A fitted model's guesses for possibly hypothetical materials (not calculations).

1. Y$_5$Cu$_2$In$_4$ (space group Pbam): ML-r²SCAN volume 24 Å³/atom
2. Lu$_2$OS$_2$ (space group P2$_1$/c), at 300 K: ML-r²SCAN lattice thermal diffusivity 1.8 mm²/s
3. Y$_2$Ni$_7$Ga$_3$ (space group P2/m): ML-r²SCAN colour CIELAB (L*) 81
4. rhombohedral NiS(10-11) on top of cubic BaSnO$_3$(100): ML-r2SCAN+rVV10 interface dipole 0.5 eV